Machine-learning estimates, not calculations

film of orthorhombic titanium monosilicide (001) on hexagonal holmium (0001) by estimated r2SCAN+rVV10 → interface separation energy 3.13 J/m²
P-4m2 InGaSb2(100) [zincblende (110)] on P63/mmc CaIn2P2(0001) by estimated r2SCAN+rVV10 → interface separation energy 1.3 J/m²
film of ruthenium aluminide (110) on Ta-terminated Ta2AlC (0001) by estimated r2SCAN+rVV10 (remark: this method has passed no lab check, and failed one on pairs that react) → work of interfacial separation per unit area 5.25 J/m²
film of rhombohedral diyttrium carbide (0001) on trigonal BaMg2Sb2 (0001) by estimated r2SCAN+rVV10 (remark: this method failed a lab check: work of separation) → interface separation energy 1.32 J/m²
film of α-Mg3Sb2 (01-11) on cubic lithium telluride (111) by estimated r2SCAN+rVV10 → interface separation energy 0.32 J/m²
film of cubic SrHg (100) on hexagonal niobium gallium carbide (0001) by estimated r2SCAN+rVV10 → interface separation energy 2.67 J/m²
film of tetragonal Sr2ZnN2 (001) on tetragonal zirconia (100) by estimated r2SCAN+rVV10 → interface separation energy 0.98 J/m²
film of hexagonal vanadium aluminum carbide (10-10) on trigonal BaMg2As2 (0001) by estimated r2SCAN+rVV10 (remark: this method failed a lab check: work of separation) → interface separation energy 0.91 J/m²
P4/mmm MnPt(001) on Pnnm CrB4(100) by estimated r2SCAN+rVV10 → interface separation energy 5.65 J/m²
P42/mnm IrO2(100) on R-3m Y2C(10-14) by estimated r2SCAN+rVV10 → interface separation energy 4.27 J/m²
film of hexagonal zirconium (0001) on hexagonal rhenium (10-10) by estimated r2SCAN+rVV10 → interface separation energy 5.14 J/m²
film of hcp lutetium (0001) on tetragonal Ti5Si4 (100) by estimated r2SCAN+rVV10 → interface separation energy 3.32 J/m²